UAl2Ru3O12 (space group P321)
functional: ML-DFT (r2SCAN)
current spin polarization: -53 %

Sc12Co6Sn (space group Im-3)
functional: ML-DFT (r2SCAN)
current spin polarization: 17 %

Ni2RhAl (space group P4/mmm, tetragonal)
functional: ML-DFT (r2SCAN)
current spin polarization: 10 %

Mn3V5CrSbRu4 (space group I4/mmm, tetragonal)
functional: ML-DFT (r2SCAN)
current spin polarization: 10 %